Surrogate-model predictions

Fm-3m K2Pt(111) deposited on R-3m Ca2AsI(0001) was studied in ML-predicted r2SCAN+rVV10, where its work of separation equals 0.26 J/m².

Within ML-predicted r2SCAN+rVV10, R-3m RbDyO2(0001) on Cccm SrGa2Te4(010) is found to have a work of separation of 1.08 J/m².

P6422 TaSi2(0001) on P63/mmc MoSe2(0001) was studied in ML-predicted r2SCAN+rVV10 (remark: this method failed a lab check: work of separation), where its work of separation equals 0.7 J/m².

Within ML-predicted r2SCAN+rVV10, Pnnm CuSe2(001) deposited on Immm Ti3B4(001) is found to have a work of separation of 3.32 J/m².

Within ML-predicted r2SCAN+rVV10, I4mm BaSrTi2O6(100) [perovskite (110)] deposited on Pnma LaCrO3(100) is found to have a work of separation of 3.05 J/m².

Fd-3m YIr2(100) deposited on Fm-3m ScS(100) was studied in ML-predicted r2SCAN+rVV10, where its work of separation equals 2.27 J/m².

Within ML-predicted r2SCAN+rVV10, Ama2 Sr2SnS4(010) deposited on Fm-3m KI(110) is found to have a work of separation of 0.36 J/m².

Pbcn Rh2S3(100) deposited on Cmce Ba2PdF6(100) was studied in ML-predicted r2SCAN+rVV10, where its work of separation equals 1 J/m².

Im-3m Ra(110) on Pnma Ni2Ge(001) was studied in ML-predicted r2SCAN+rVV10, where its work of separation equals 2.24 J/m².

Within ML-predicted r2SCAN+rVV10, Pm-3m CuAu3(100) deposited on Cmme Pb2OClF(010) (remark: this method failed a lab check: work of separation) is found to have a work of separation of 0.71 J/m².

P42/mnm MoO2(001) on I41/amd WB(001) was studied in ML-predicted r2SCAN+rVV10, where its work of separation equals 2.14 J/m².

I4/mmm In(110) on Fd-3m HfW2(111) was studied in ML-predicted r2SCAN+rVV10, where its work of separation equals 3.73 J/m².

P63/mmc NiSb(0001) on Cmcm TlI(010) was studied in ML-predicted r2SCAN+rVV10 (remark: this method failed a lab check: work of separation), where its work of separation equals 1.17 J/m².

I4/mmm TiGa3(001) deposited on Pm-3m PrCd(100) was studied in ML-predicted r2SCAN+rVV10, where its work of separation equals 2.8 J/m².

Immm CsS(101) on F-43m AlSb(110) was studied in ML-predicted r2SCAN+rVV10, where its work of separation equals 0.64 J/m².

Nb(110) on Ni2B(112) was studied in ML-predicted r2SCAN+rVV10 (remark: this method has passed no lab check, and failed one on pairs that react), where its work of separation equals 4.66 J/m².

Within ML-predicted r2SCAN+rVV10, Pnma MoGe2(001) deposited on P6_3mc InN(11-20) (remark: this method failed a lab check: work of separation) is found to have a work of separation of 2.48 J/m².

Within ML-predicted r2SCAN+rVV10, Fdd2 Sr3P4(110) deposited on F-43m VFeSb(100) is found to have a work of separation of 1.81 J/m².

Pm-3m TbZn(110) deposited on R-3 BaSnF6(01-12) was studied in ML-predicted r2SCAN+rVV10 (remark: this method failed a lab check: work of separation), where its work of separation equals 2.51 J/m².

Within ML-predicted r2SCAN+rVV10, Fm-3m MgS(100) deposited on R-3m NaYS2(10-14) is found to have a work of separation of 0.45 J/m².

I-42d CuGaSe2(103) deposited on Pnnm OsP2(010) was studied in ML-predicted r2SCAN+rVV10, where its work of separation equals 1.32 J/m².

TiN(001) on NiSi(011) was studied in ML-predicted r2SCAN+rVV10 (remark: this method has passed no lab check, and failed one on pairs that react), where its work of separation equals 1.74 J/m².

Within ML-predicted r2SCAN+rVV10, P-62m Pd2Si(11-21) deposited on Pnnm CrB4(001) is found to have a work of separation of 3.23 J/m².

Within ML-predicted r2SCAN+rVV10, R-3m PtCoO2(11-20) on P21/m MoTe2(001) is found to have a work of separation of 1.07 J/m².

P4/mmm MnPd(110) on I-42d CuInSe2(110) was studied in ML-predicted r2SCAN+rVV10 (remark: this method failed a lab check: work of separation), where its work of separation equals 1.62 J/m².

Pm-3m KMgF3(100) on I4/mmm Ca4As2O(001) was studied in ML-predicted r2SCAN+rVV10, where its work of separation equals 0.7 J/m².

P6/mmm MgB2(10-11) deposited on P6_3/mmc Ru(0001) was studied in ML-predicted r2SCAN+rVV10, where its work of separation equals 3.85 J/m².

Al(111) on NiSi2(110) was studied in ML-predicted r2SCAN+rVV10 (remark: this method has passed no lab check, and failed one on pairs that react), where its work of separation equals 2.02 J/m².

Fm-3m RbCl(100) on P4/nmm LaOBr(001) was studied in ML-predicted r2SCAN+rVV10, where its work of separation equals 0.15 J/m².

P4/mcc TaTe4(100) on Cmce P(010) was studied in ML-predicted r2SCAN+rVV10 (remark: this method failed a lab check: work of separation), where its work of separation equals 0.24 J/m².

Pm-3n Nb3Pt(100) on Pbca ZnAs(100) was studied in ML-predicted r2SCAN+rVV10 (remark: this method failed a lab check: work of separation), where its work of separation equals 3.16 J/m².

Within ML-predicted r2SCAN+rVV10, Zn(0001) on Al-terminated Nb2AlC(0001) (remark: this method has passed no lab check, and failed one on pairs that react) is found to have a work of separation of 1.81 J/m².